Surrogate-model predictions

With ML-predicted HSE06, we obtain for the Li-on-Hf substitution as a nearest neighbour of the Sr-on-Hf substitution in monoclinic HfO2 a binding energy (positive if they attract) (Li_Hf(-1) + Sr_Hf(-2) → Li_Hf–Sr_Hf(-3)) of 0.94 eV.